Learned estimates of DFT results for real and hypothetical materials (not simulated directly)

1. AgBSe<sub>2</sub> (space group P2<sub>1</sub>): ML-r²SCAN+rVV10 bulk modulus 30.9 GPa
2. CdMn<sub>4</sub>Fe<sub>3</sub>O<sub>12</sub> (cadmium manganese iron oxide) (space group Im-3): ML-r²SCAN bulk modulus 210 GPa
3. Ta<sub>3</sub>N (tantalum nitride) (space group P2<sub>1</sub>/m): ML-r²SCAN bulk modulus 258 GPa
4. Ti4FeRh (space group P4/mmm): ML-r²SCAN bulk modulus 151 GPa
5. Y<sub>2</sub>Rh<sub>3</sub>In intermetallic (space group R-3m): ML-r²SCAN bulk modulus 135 GPa
6. Sc3Hf6Ir6AuPt2Bi3Sb6 (space group Imm2): ML-r²SCAN bulk modulus 141 GPa
7. CuEuS<sub>2</sub>SeY (space group Cmcm): ML-r²SCAN+rVV10 bulk modulus 63 GPa
8. U2Mn6Cd3TeSe18 (space group #1): ML-r²SCAN+U+rVV10 bulk modulus 41.4 GPa
9. Sc5Sb3O (space group P63/mcm): ML-r²SCAN+rVV10 bulk modulus 96 GPa
10. Zn5Cu5Ir12Au2 (space group Imm2): ML-r²SCAN bulk modulus 241 GPa
11. AsCr<sub>8</sub>Nb<sub>7</sub>O<sub>32</sub> (space group P1): ML-r²SCAN+U bulk modulus 223 GPa
12. FGaS (space group I-4m2): ML-r²SCAN bulk modulus 51.7 GPa